Machine-learning estimates for known or invented materials:

formula  space group  system  theory  remark  result
Y2Au on GaP(110)  -  -  ML-r²SCAN  -  interface energy -1.25 J m⁻²
HAlC₂S₆  Fdd2  C vacancy  ML-HSE06  further charges may be stable  trap level Et − Ev (+/0) 0.35 eV
Sb₃Si gate electrode on HfO₂, interfacial oxygen 4.5 nm⁻²  -  -  ML-r²SCAN  a learned potential made the glass; this method failed a lab check  eWF 4.59 eV
amorphous Ge31Si6Se63  -  -  an ML model of a learned potential  -  ρ_mass 4.04 g/cm³
MnZnAg  R3m  -  ML-r²SCAN  without LO-TO splitting  highest optical phonon frequency at Γ 216 cm^-1
LaAu₃Sn₂  P6/mmm  -  ML-r²SCAN  -  bulk elastic modulus 87 GPa
BaYAgTe₃  Cmcm  substitutional Na on the Ba site  ML-r2SCAN+rVV10 with HSE06 band edges  further charges may be stable  trap level Et − Ev (0/-) 0.00 eV
SrAgSbS₃  P2₁/m  -  ML-r2SCAN and r2SCAN+rVV10  -  ε_inf 8.1